According to ML-r2SCAN, CaPt2Ge [P4/mmm] has a Drude plasma frequency of 5.2 eV. According to ML-HSE06, Cd₂Be₃Se₄S [Cmc2₁, No. 36] has a predicted band gap Eg of 3.3 eV. According to ML-r²SCAN+U, Ba3Sr3V4O16 [P1] has a predicted band gap Eg of 4.0 eV. At the ML-PBEsol level, BiCrAsO [Cmce, No. 64] shows an electron-phonon resistivity at 300 K of 41 micro-ohm cm. At the ML-r²SCAN+rVV10 level, VRhTe₄ (2L) (remark: this method failed a lab check) shows an energy per unit area required to separate the layers of 0.42 J/m^2. At the ML-r2SCAN level, Sr₂Y₂O₅ [R3̄m, No. 166] (at 300 K) shows a lattice thermal conductivity without isotope scattering of 6 W/m-K. According to ML-r²SCAN+rVV10, a-Sn₀.₄₈Ga₀.₃₆In₀.₁₆O₁.₇₄ (remark: a learned potential made the glass) has a density ρ of 6.3 g/cm³. At the ML-r²SCAN+rVV10 level, monolayer GaS on V(110) shows an unrelaxed interfacial cleavage energy of 4.5 J/m^2. According to ML-r²SCAN+rVV10, a film of Ti₃AlC₂ (0001) on PdAs₂ (111) (remark: this method failed a lab check) has a work per unit area to separate the interface into two free surfaces of 3.9 J/m^2. At the ML-r2SCAN level, BaMn₂Bi₂ [P2₁/m, No. 11] (remark: without LO-TO splitting) shows an ω_max(Γ) of 180 cm⁻¹. At the ML-r2SCAN level, a (011̄2)-oriented surface of TlW₆Se₈ [R3̄, No. 148] shows an E_ads of HCOO (r2SCAN) of -1.4 eV. According to ML-r2SCAN, a (100)-oriented surface of Sr₄As₂Te [Fd3̄m, No. 227] (from the bulk band edges) has an ionization potential (IP) of 3.9 eV. At the ML-r²SCAN with HSE06 band edges level, HfSn on a Si (110) substrate, with B segregated at the interface (remark: this method failed a lab check) shows a barrier height ΦBn of 0.4 eV. According to ML-r2SCAN, dilute-limit Ir incorporation in palladium [Fm3̄m, No. 225] has an enthalpy of dissolution of the solute from its elemental form of 0.5 eV. At the ML-r²SCAN+rVV10 level, a film of Ni (100) on Sb₂S₃ (101) (remark: this method failed a lab check) shows a work per unit area to separate the interface into two free surfaces of 2.6 J/m^2. According to ML-r2SCAN, Zr₂NiBi [P2₁/m, No. 11] has a formation energy of -0.4 eV per atom. According to ML-r²SCAN+rVV10, a-Zr₀.₅₆Zn₀.₃₁Ga₀.₁₃O₁.₆₂₅ (remark: a learned potential made the glass) has an energy of formation ΔEf of -3.0 eV per atom. At the ML-r2SCAN level, a (100)-oriented surface of Ba₄P₂S [I4̄2d, No. 122] shows an ionization potential (IP) of 3.1 eV. According to ML-r²SCAN+rVV10, Y₅BTe₄ [I4/mmm, No. 139] has a Drude plasma frequency of 3.1 eV. According to ML-r2SCAN, Fe₀.₉Si₀.₀₂B₀.₀₈ metallic glass (remark: a learned potential made the glass; the modulus is about 15% above a fully relaxed glass's) has an E-modulus of 152 GPa. According to ML-r2SCAN, MgZnPd₆O₁₄ [R3̄, No. 148] has a static dielectric constant ε0 of 12. According to ML-r²SCAN+rVV10, a Ru (0001) coating on MgCO₃ (101̄4) (remark: this method failed a lab check) has a reversible work per unit area to separate the interface into two free surfaces of 0.7 J/m^2. According to ML-r2SCAN, Mg₂Cu on an AlGaN₂ (101̄0) substrate has an interface energy of 0.7 J/m^2. At the ML-r²SCAN+rVV10 level, amorphous silicon calcium oxynitride (Ca/(Si+Ca) = 0.37, N/(N+O) = 0.44) (remark: a learned potential made the glass) shows an E-modulus of 111 GPa. At the ML-r²SCAN with HSE06's shift level, a-In₀.₁₈Ga₀.₀₈Ge₀.₀₉Se₀.₆₅ (remark: a learned potential made the glass; this method failed a lab check) shows a predicted Tauc bandgap Eg of 1.5 eV. At the ML-r²SCAN+U level, a neutral oxygen monovacancy in BaCd(SeO₄)₂ [R3̄, No. 148] (O-rich) shows a formation enthalpy of 1.3 eV. At the ML-r2SCAN level, SmZn₂N₂ [P3̄m1, No. 164] shows a formation energy of -0.7 eV per atom. According to ML-r²SCAN and r²SCAN+rVV10, W₂MoSe₆ [P6̄m2, No. 187] has an electronic dielectric constant of 12. According to ML-r²SCAN+rVV10 with HSE06 band edges, the 1L-HfS₂/ZrTe₂ interface (remark: this method failed a lab check) has a barrier height ΦBn of 0.3 eV. According to ML-r²SCAN+rVV10, Au₁₀S₃ [R3̄m, No. 166] (remark: without LO-TO splitting) has an ω_max(Γ) of 347 cm⁻¹. At the ML-r²SCAN+rVV10 level, amorphous tantalum titanium oxynitride (Ti/(Ta+Ti) = 0.13, N/(N+O) = 0.28) (remark: a learned potential made the glass) shows a density ρ of 8.0 g/cm³. At the ML-r²SCAN+rVV10 level, the 1L-PdS₂/W (111) interface shows an unrelaxed interfacial cleavage energy of 5.8 J/m^2.